The (011) surface of Pb2Pa2O7 in P1 was studied in ML-DFT-r2SCAN, where its ionization energy equals 5.63 eV.

A neutral Tl vacancy (VTl) in Tl2Hg3Te4 in C2/c (Tl-rich) was studied in ML-r2SCAN+rVV10, where its energy of formation equals 1.37 eV.

An interstitial H atom (H(i)) in Y3CuO6 in P-1 was studied in ML-DFT-HSE06 (remark: further charges may be stable), where its (+1/0) thermodynamic transition level above the valence band edge equals 1.08 eV.

Zn3Cr12Ni3Bi8Se24S2 in F-43m was studied in ML-DFT-r2SCAN (remark: without LO-TO splitting), where its top zone-centre optical mode equals 321 1/cm.

Al0.375Ga0.625As/Al0.375Ga0.625P on GaP(110) was studied in ML-HSE06+SOC (remark: this method failed a lab check), where its band offset VBM(Al0.375Ga0.625As) − VBM(Al0.375Ga0.625P) equals 0.79 eV.

A Ge vacancy (VGe) in AuAlGeS4 in I-4 was studied in ML-r2SCAN with HSE06 band edges (remark: further charges may be stable), where its (0/-1) thermodynamic transition level above the valence band edge equals 1.48 eV.

Within ML-HSE06 on a learned potential's paths, Rb diffusion via vacancies in trirubidium arsenate (Rb3AsO4) in P-43n (ion charge: 1, path: the easiest) is found to have a diffusion barrier of 0.33 eV.

the SrSnO3/KTa0.25Nb0.75O3 heterojunction, pseudomorphic on Ba0.5Sr0.5TiO3(001) was studied in an ML model of a dielectric-dependent hybrid+SOC (remark: this method failed a lab check), where its band offset CBM(KTa0.25Nb0.75O3) − CBM(SrSnO3) equals -0.94 eV.

Within ML-r2SCAN+rVV10 with HSE06 band edges, Ag(111) on a Mg-terminated KMgF3(001) (cubic perovskite structure) substrate is found to have an n-SBH of 4.71 eV.

Lu2AlZnIr4 in Cm was studied in ML-DFT-r2SCAN, where its estimated band gap equals 0.00 eV.

Within ML-r2SCAN+rVV10, glassy aluminum tantalum oxide (Ta/(Al+Ta) = 0.13) (remark: a learned potential made the glass) is found to have a material density of 4.17 g/cm^3.

Within ML-r2SCAN+rVV10 with HSE06 band edges, Fm-3m K2O(111) on I4/mmm La2O2Te(101) is found to have a band offset VBM(K2O) − VBM(La2O2Te) of -1.08 eV.